At the ML-r2SCAN meta-GGA level, Sr4CaTi5O15 in P4/mmm shows a VB1–VB2 splitting of 0.00 eV.

According to ML-r²SCAN+rVV10, Y6WO12 in R-3 has a VB1–VB2 splitting of 0.01 eV.

According to ML-r²SCAN+rVV10, C10H16ClNO4 in P2_1/m has a VB1–VB2 splitting of 0.00 eV.

According to ML-r²SCAN+rVV10, CsRbGeCl6 in F-43m has a VB1–VB2 splitting of 0.00 eV.

According to ML-r2SCAN meta-GGA, BaC2O2N2 (barium cyanate) in R3c has a VB1–VB2 splitting of 0.00 eV.

At the ML-r²SCAN+rVV10 level, Se12H11BrO4 in P-1 shows a VB1–VB2 splitting of 0.03 eV.

At the ML-r²SCAN+rVV10 level, CsKSnSeS2 in C2/m shows a VB1–VB2 splitting of 0.03 eV.

At the ML-r2SCAN meta-GGA level, HgMgS2 in P3m1 shows a VB1–VB2 splitting of 0.00 eV.

At the ML-r²SCAN+rVV10 level, Tl2CeSb2O6 in C2/m shows a VB1–VB2 splitting of 0.61 eV.

According to ML-r2SCAN meta-GGA, Y4Ag3B5O15 in Amm2 has a VB1–VB2 splitting of 0.02 eV.

At the ML-r²SCAN+rVV10 level, GeH2F2 in P2_1 shows a VB1–VB2 splitting of 0.26 eV.

At the ML-r²SCAN+rVV10 level, Ba3LaScGeS7 in Cm shows a VB1–VB2 splitting of 0.59 eV.

At the ML-r²SCAN+rVV10 level, Ti2(CN2)N2 in P-3m1 shows a VB1–VB2 splitting of 0.33 eV.

According to ML-r2SCAN meta-GGA, CdSnAsP in I2_12_12_1 has a VB1–VB2 splitting of 0.01 eV.

At the ML-r2SCAN meta-GGA level, Ca2GdY3BeZn3O12 in P-1 shows a VB1–VB2 splitting of 0.03 eV.

At the ML-r²SCAN+rVV10 level, KTeS3 in P-1 shows a VB1–VB2 splitting of 0.36 eV.